compound	symmetry	case	theory	remark	result
Mn7CrO8	P42/mmc	(100) surface	ML-r2SCAN meta-GGA	-	γ_surf 0.9 J/m^2
Ba6HfNb4O18	R-3m	N incorporated on the O sublattice	ML-DD-RSH-CAM	further charges may be stable	(0/−1) charge transition level above the VBM 2.5 eV
Mg5Pb	Cmmm	(100) surface	ML-r2SCAN meta-GGA	-	workfunction 3.7 eV
cubic CuCl(110) on a tetragonal Zr3GeO8(101) substrate	-	-	ML-r2SCAN+rVV10 with HSE06 band edges	-	valence band offset of the film with respect to the substrate 2.7 eV
WNi9Ca2(113)	P4/mmm	-	ML-r2SCAN meta-GGA	-	r²SCAN adsorption energy of NH3 -1.1 eV
BeSi14HgTe2S8	P42/nnm	-	ML-r2SCAN, quasi-harmonic to first order	-	r2SCAN-calculated average linear thermal expansivity at T = 300 K 8 ppm/K
amorphous Zn53W47 oxide	-	-	ML-r2SCAN+rVV10	a learned potential made the glass	Young's modulus of elasticity 51 GPa
Ca2PdAu3Al4	I422	-	ML-r2SCAN meta-GGA	-	enthalpy of formation -0.7 eV per atom